Approximate values from a learned model (not calculations):

ML-r2SCAN+rVV10 gives monoclinic C10H19NO (space group P21, No. 4) an effective hole mass of 12 m_e.

ML-r2SCAN meta-GGA predicts that Cs2SnTe4 (space group Pnma) has an effective hole mass of 1.0 m_e.

ML-r2SCAN meta-GGA predicts that Na2Be5As4 (space group Pmn21) has an effective hole mass of 0.4 m_e.

ML-r2SCAN meta-GGA predicts that cubic erbium copper antimonide Er3Cu3Sb4 (space group I-43d, No. 220) has an effective hole mass of 0.9 m_e.